Machine-learning estimates, not calculations

monoclinic HfO2, Si_O-N_i pair by surrogate HSE06 (remark: shallow levels aren't counted) -> energy of the +1/-1 transition above the valence band top 3.5 eV